Calculated results with some random noise added

{"compound": "monoclinic ZrO2", "system": "1NN complex of one Ca atom in place of a host Zr atom with Sc at a site normally held by Zr", "method": "approximate HSE06", "remark": "the host may rearrange around Ca_Zr–Sc_Zr(0); the host may rearrange around Ca_Zr–Sc_Zr(-1)", "ε(0/-1) referenced to the valence band edge [eV]": 0.67}
{"compound": "diamond", "system": "H interstitial", "method": "approximate HSE06", "distance of the +1/0 level below the conduction band [eV]": 3.15}
{"compound": "diamond cubic Si", "space_group": "Fd-3m", "system": "single Zn atom replacing Si next to Cr at an interstitial site", "method": "approximate HSE06", "binding energy with pair and constituents neutral [eV]": 2.17}
{"compound": "germanium", "system": "single S atom replacing Ge paired with the Ge monovacancy at nearest-neighbour distance", "method": "approximate HSE06", "thermodynamic -1/-2 level above the valence band [eV]": 0.52}
{"compound": "wurtzite GaN", "space_group": "P63mc", "system": "boron on the gallium site beside arsenic substituting for nitrogen", "method": "approximate HSE06", "E_B (neutral) [eV]": 0.87}
{"compound": "LaAlO3", "space_group": "R-3c", "system": "Ge migration by the interstitial mechanism, rhombohedral, charge 0", "method": "approximate r2SCAN", "remark": "r2SCAN's barrier changed by -0.39 eV from the smaller supercell to the larger, so it may not be converged in the cell's size", "migration barrier (in all three dimensions) [eV]": 1.95}
{"compound": "4H-SiC", "system": "one Si atom in place of a host C atom with Cl occupying one C site as its nearest neighbour", "method": "approximate HSE06", "neutral complex dissociation energy [eV]": 0.45}
{"compound": "hafnon (HfSiO4)", "system": "La on Hf's site next to a vacancy of O", "method": "approximate HSE06", "ε(-1/-2) above the valence band maximum [eV]": 6.72}
{"compound": "ZB GaAs", "system": "substitutional Ga on the As sublattice paired with O on the As site", "method": "approximate HSE06", "+1/0 level relative to the VBM [eV]": 0.46}
{"compound": "bromellite (BeO)", "system": "one Li atom in place of a host Be atom immediately neighbouring the O vacancy", "method": "approximate HSE06", "binding energy with the Fermi level at mid-gap [eV]": 0.21}
{"compound": "crystalline InGaZnO4, with Ga and Zn ordered in rows", "system": "Hf_In-V_In complex", "method": "approximate HSE06", "remark": "Hf_In–v_In can rearrange into a lower defect; the host may rearrange around v_In(0)", "charge-neutral pair binding energy [eV]": 2.46}
{"compound": "YF3", "space_group": "Pnma", "system": "migration of interstitial hafnium, orthorhombic, charge +2", "method": "approximate r2SCAN", "remark": "At the highest saddle the closed shell isn't the lowest electronic state", "long-range migration barrier (along [0 1 0]) [eV]": 1.14}
{"compound": "rutile TiO2", "space_group": "P42/mnm", "system": "Nb in place of one Ti atom paired with a vacant Ti site", "method": "approximate HSE06", "remark": "sensitive to the host's soft mode; the host may rearrange around Nb_Ti–v_Ti(+1); the host may rearrange around v_Ti(0)", "stabilization energy of the pair in Nb_Ti(+1) + v_Ti(0) → Nb_Ti–v_Ti(+1) [eV]": -0.25}
{"compound": "YOF", "space_group": "R-3m", "system": "C atom at an interstitial site with charge -2, rhombohedral", "method": "approximate HSE06", "remark": "At the highest saddle the closed shell isn't the lowest electronic state", "migration barrier (within the (0 0 1) plane) [eV]": 2.87}
{"compound": "cubic GaP", "system": "Cd at a site normally held by Ga and a vacancy left by a missing Ga atom side by side", "method": "approximate HSE06", "remark": "Cd_Ga–v_Ga can rearrange into a lower defect; v_Ga can rearrange into a lower defect", "binding energy for E_F pinned at the conduction band's bottom [eV]": -0.97}
{"compound": "monoclinic HfO2", "space_group": "P21/c", "system": "complex of a tungsten atom occupying a hafnium site and an extra, interstitial hydrogen atom", "method": "approximate HSE06", "remark": "some electrons of W_Hf–H_i(-3) may be the host's own", "energy gain upon W_Hf(-1) + H_i(-1) + e⁻ → W_Hf–H_i(-3) [eV]": 0.73}
{"compound": "cuprite Cu2O", "system": "substitutional Cl on the O sublattice next to a N atom occupying an O site", "method": "approximate HSE06", "remark": "Cl_O–N_O can rearrange into a lower defect", "binding energy associated with Cl_O(+1) + N_O(-1) → Cl_O–N_O(0) [eV]": 0.99}
{"compound": "cubic BAs", "space_group": "F-43m", "system": "B vacancy in the first coordination shell of substitutional Si on the As site", "method": "approximate HSE06", "complex binding energy for total charge -2 [eV]": 0.24}
{"compound": "tetragonal SrTiO3", "system": "Nb_Ti-V_Ti complex", "method": "approximate HSE06", "remark": "sensitive to the host's soft mode; the perfect host can distort, which the reference lacks; the host may rearrange around Nb_Ti–v_Ti(+1); Nb_Ti–v_Ti can rearrange into a lower defect; the host may rearrange around v_Ti(0); v_Ti can rearrange into a lower defect", "binding energy of the +1 complex [eV]": 0.1}
{"compound": "Si3N4", "system": "mobile interstitial Zr [+2], β-phase, unpaired electrons: 2", "method": "approximate r2SCAN", "hopping barrier for long-range diffusion (along [0 0 1]) [eV]": 0.34}
{"compound": "fluorite CaF2", "system": "nearest-neighbour configuration of the F_i defect and the F interstitial", "method": "approximate HSE06", "E(0/-1) − E_VBM [eV]": 1.29}
{"compound": "α-Al2O3", "space_group": "R-3c", "system": "Cl in place of one O atom next to a Zn_Al substitution", "method": "approximate HSE06", "binding energy (attraction positive) for Cl_O(+1) + Zn_Al(-1) → Cl_O–Zn_Al(0) [eV]": 1.02}
{"compound": "cubic AlAs", "system": "first-neighbour pair formed by Si on the Al sublattice and O on the As sublattice", "method": "approximate HSE06", "binding energy in the neutral charge state [eV]": 2.25}
{"compound": "2H-MoS2", "space_group": "P63/mmc", "system": "Cl on S's site next to a vacancy of Mo", "method": "approximate HSE06", "binding energy (positive if they attract) (Cl_S(+1) + v_Mo(-2) → Cl_S–v_Mo(-1)) [eV]": 1.8}
{"compound": "bixbyite Y2O3", "system": "Hf on Y's site next to a vacancy of O", "method": "approximate HSE06", "fixed-charge binding energy for Hf_Y(+1) + v_O(+2) → Hf_Y–v_O(+3) [eV]": -0.57}
{"compound": "zinc-blende SiGe", "system": "first-neighbour pair formed by a single H interstitial and P occupying one Si site, an ordered alloy", "method": "approximate HSE06", "remark": "P_Si–H_i(+2) can rearrange into a lower defect", "transition level above valence band (+2/0) [eV]": 0.13}
{"compound": "wurtzite AlN", "system": "1NN complex of the N interstitial with Zr on the Al sublattice", "method": "approximate HSE06", "binding energy of the complex formed via Zr_Al(-1) + N_i(-1) → Zr_Al–N_i(-2) [eV]": 2.87}
{"compound": "rock-salt MgO", "system": "B_Mg-Ga_Mg complex", "method": "approximate HSE06", "equilibrium binding energy at mid-gap [eV]": -0.03}
{"compound": "bcc Mo", "system": "Pd_Mo–V_Mo pair", "method": "approximate r2SCAN", "rate-limiting migration barrier (in all three dimensions) [eV]": 1.92}
{"compound": "cubic In2O3", "system": "Ti at a site normally held by In immediately neighbouring a single Mg atom replacing In", "method": "approximate HSE06", "charge-neutral pair binding energy [eV]": 2.92}
{"compound": "hcp Ti", "system": "Zn_Ti–V_Ti pair", "method": "approximate r2SCAN", "kinetic barrier to long-range diffusion (within the (0 0 1) plane) [eV]": 0.52}
{"compound": "ZnTe", "space_group": "F-43m", "system": "Te vacancy paired with a vacant Te site at nearest-neighbour distance", "method": "approximate HSE06", "remark": "v_Te–v_Te can rearrange into a lower defect; v_Te can rearrange into a lower defect", "binding energy with pair and constituents neutral [eV]": 0.41}